Estimates from a network trained on simulations (not first-principles results)

Formula, Functional, Remark, Predicted gap with tail states [eV]
amorphous As50La43Al7 oxide, ML-HSE06 hybrid DFT, a learned potential made the glass, 5.03